# Properties predicted by machine learning for possibly hypothetical materials (not first-principles results)

When Fe–La–Co–Mo metallic glass (54 at.% Fe, 30 at.% La, 11 at.% Co and 5 at.% Mo) is calculated with ML-r²SCAN (remark: a learned potential made the glass), the formation energy is 0.14 eV/atom.
When La in Ta at 750 K is calculated with ML-r²SCAN, the free energy of segregation to grain boundaries is -1.32 eV.
When P21/m HfTe3(001) on P-3m1 CaMg2Sb2(0001) is calculated with ML-r²SCAN+rVV10 with HSE06 band edges (remark: this method failed a lab check), the electron barrier is 1.45 eV.
When the (11-20) surface of LaCo6Si6 (space group P6/mmm) is calculated with ML-r²SCAN, the work function is 3.82 eV.
When cubic GaSb(111)A/zircon-type ZrSiO<sub>4</sub>(110) is calculated with ML-r²SCAN+rVV10 with HSE06 band edges, the valence offset (film less substrate) is 5.10 eV.
We ran ML-r²SCAN+rVV10 on amorphous Sn54Si18Ga15In13 oxide (remark: a learned potential made the glass) and found that its Young's modulus is 111 GPa.
When a fcc Au(110) contact on orthorhombic Ba<sub>2</sub>ZnAs<sub>2</sub>(110), lattice match 2 is calculated with ML-r²SCAN+rVV10 with HSE06 band edges (remark: this method failed a lab check), the electron barrier is 0.65 eV.
We ran ML-r²SCAN+U on the (010) surface of BeCa9O10 (space group P-1) and found that its ionization potential is 4.23 eV.
When Ta<sub>2</sub>Nb<sub>2</sub>CrIrS<sub>12</sub> (space group P-4m2, #115) is calculated with ML-r²SCAN, quasi-harmonic to first order, the mean linear thermal expansion at 300 K by r2SCAN is 9.8 10⁻⁶/K.
When In<sub>4</sub>AsTe<sub>3</sub> (space group I4/mmm, #139) is calculated with ML-r²SCAN+rVV10, the shear modulus is 24.9 GPa.
When CdMgSe (Cd content 87.5%)/In<sub>0.1875</sub>Al<sub>0.8125</sub>As<sub>0.6875</sub>Sb<sub>0.3125</sub>, strained to Zn<sub>0.125</sub>Cd<sub>0.875</sub>Se (001) is calculated with ML-HSE06 with spin–orbit coupling (remark: this method failed a lab check), the hole barrier from the first layer into the second is -1.02 eV.
When Al(111) in contact with B-type pentoxide-type Nb<sub>2</sub>O<sub>5</sub>(100) is calculated with ML-r²SCAN+rVV10 (remark: this method failed a lab check), the work of separation is 1.25 J/m².
When NpTa3BeHg2SeBr15 (space group C2/c) is calculated with ML-r²SCAN+rVV10, the hole mass is 4.3 m_e.
When C substituting for N in Ca<sub>3</sub>BiN (space group Pm-3m, #221) is calculated with ML-HSE06 (remark: further charges may be stable), the transition level above valence band (0/-1) is 0.49 eV.
When MgAuCuAl (space group F-43m, #216) is calculated with ML-r²SCAN, the bulk modulus is 114 GPa.
When Ir at infinite dilution in face-centered cubic gold is calculated with ML-r²SCAN, the heat of solution from its element is 1.30 eV.